Estimated by a model fitted to DFT

We ran ML-predicted r²SCAN+rVV10 on cubic YPt3 (100)/orthorhombic PdP2O6 (010) (remark: this method failed a lab check: work of separation) and found that its interfacial work of separation is 1.45 J m⁻².
We ran ML-predicted r²SCAN+rVV10 on trigonal Sc2C (0001)/hexagonal MgB2 (0001) and found that its interfacial work of separation is 4.66 J m⁻².
We ran ML-predicted r²SCAN+rVV10 on Fm-3m Pt(100) on Pbca HfO2(001) (remark: this method failed a lab check: work of separation) and found that its interfacial work of separation is 1.57 J m⁻².
When hexagonal LaCu2 (0001)/tetragonal TlInTe2 (100) is calculated with ML-predicted r²SCAN+rVV10 (remark: this method failed a lab check: work of separation), the interfacial work of separation is 1.54 J m⁻².
When hexagonal Ru (0001)/WC-type MoP (10-10) is calculated with ML-predicted r²SCAN+rVV10, the interfacial work of separation is 4.41 J m⁻².
We ran ML-predicted r²SCAN+rVV10 on the Al3Sc (111)–YTaO4 (010) interface (remark: this method failed a lab check: a work of adhesion's change between two substrates) and found that its interfacial work of separation is 0.97 J m⁻².
When cubic LaSn3 (110)/monoclinic SrGa4O7 (001) is calculated with ML-predicted r²SCAN+rVV10 (remark: this method failed a lab check: work of separation), the interfacial work of separation is 1.76 J m⁻².
When hexagonal ZrNi3 (10-10)/cubic TiN (100) is calculated with ML-predicted r²SCAN+rVV10, the interfacial work of separation is 2.6 J m⁻².
When Fm-3m LaSb(100) on Fd-3m Si(111) is calculated with ML-predicted r²SCAN+rVV10 (remark: this method failed a lab check: work of separation), the interfacial work of separation is 1.71 J m⁻².
We ran ML-predicted r²SCAN+rVV10 on cubic FeNi3 (110)/bcc V (110) and found that its interfacial work of separation is 5.52 J m⁻².
When orthorhombic Pt3Ge2 (101)/hexagonal Sc5Ge3 (0001) is calculated with ML-predicted r²SCAN+rVV10, the interfacial work of separation is 3.42 J m⁻².
We ran ML-predicted r²SCAN+rVV10 on cubic BaNbO3 (110)/rhombohedral InSe (0001) (remark: this method failed a lab check: work of separation) and found that its interfacial work of separation is 0.43 J m⁻².
We ran ML-predicted r²SCAN+rVV10 on orthorhombic AuSn4 (010)/tetragonal Ni3P (110) and found that its interfacial work of separation is 1.78 J m⁻².
We ran ML-predicted r²SCAN+rVV10 on R-3m SrSn2As2(0001) on C2/c BiVO4(010) (remark: this method failed a lab check: work of separation) and found that its interfacial work of separation is 0.44 J m⁻².
When tetragonal Bi2O2Te (103)/rhombohedral RbDyO2 (10-14) is calculated with ML-predicted r²SCAN+rVV10, the interfacial work of separation is 0.8 J m⁻².
When cubic LaP (100)/hexagonal CdSe (10-10) is calculated with ML-predicted r²SCAN+rVV10, the interfacial work of separation is 0.72 J m⁻².
When C2/m Ga4GeO8(001) on P-4m2 AlInAs2(001) [zincblende (100)] is calculated with ML-predicted r²SCAN+rVV10, the interfacial work of separation is 0.76 J m⁻².
When spinel ZnRh2O4 (110)/zinc-blende ZnTe (100) is calculated with ML-predicted r²SCAN+rVV10, the interfacial work of separation is 1.72 J m⁻².
We ran ML-predicted r²SCAN+rVV10 on tetragonal TiAlN2 (110) [rock salt (100)]/cubic ScAl3 (110) and found that its interfacial work of separation is 1.43 J m⁻².
We ran ML-predicted r²SCAN+rVV10 on tetragonal BaS3 (101)/rhombohedral Th3N4 (0001) and found that its interfacial work of separation is 0.79 J m⁻².
When fcc Al (110)/hexagonal NbB2 (0001) is calculated with ML-predicted r²SCAN+rVV10, the interfacial work of separation is 3.99 J m⁻².
When bcc Mo (110)/β-K2SO4 (001) is calculated with ML-predicted r²SCAN+rVV10 (remark: this method failed a lab check: work of separation), the interfacial work of separation is 0.49 J m⁻².
When cubic GaAs (100)/trigonal MgBe2N2 (10-11) is calculated with ML-predicted r²SCAN+rVV10, the interfacial work of separation is 0.61 J m⁻².
We ran ML-predicted r²SCAN+rVV10 on fcc Pb (100)/hexagonal CaAgAs (10-10) (remark: this method failed a lab check: work of separation) and found that its interfacial work of separation is 1.21 J m⁻².
When orthorhombic Sr3GeO (100)/tetragonal AlInAs2 (100) [zincblende (110)] is calculated with ML-predicted r²SCAN+rVV10, the interfacial work of separation is 1.3 J m⁻².
We ran ML-predicted r²SCAN+rVV10 on P4132 Nb3Al2C(100) on Fd-3m Bi2Ir2O7(100) and found that its interfacial work of separation is 4.79 J m⁻².
We ran ML-predicted r²SCAN+rVV10 on hexagonal Ho (10-11)/hexagonal Ti2GaC (0001) and found that its interfacial work of separation is 3.15 J m⁻².
We ran ML-predicted r²SCAN+rVV10 on cubic TiC (100)/C15 ScNi2 (100) and found that its interfacial work of separation is 3.1 J m⁻².
When Al(001) on Al2SiO5(001) (andalusite structure) is calculated with ML-predicted r²SCAN+rVV10 (remark: this method failed a lab check: a work of adhesion's change between two substrates), the interfacial work of separation is 0.84 J m⁻².
When ZrSi2-type HfGe2 (010)/cubic LuPd (110) is calculated with ML-predicted r²SCAN+rVV10, the interfacial work of separation is 2.67 J m⁻².
When Pmc21 ScAlN2(110) [wurtzite (10-10)] on R3m BaTiO3(11-20) is calculated with ML-predicted r²SCAN+rVV10, the interfacial work of separation is 1.53 J m⁻².
When the Rh (111)–SrVO3 (110) interface is calculated with ML-predicted r²SCAN+rVV10 (remark: this method has passed no lab check, and failed one on pairs that react), the interfacial work of separation is 1.42 J m⁻².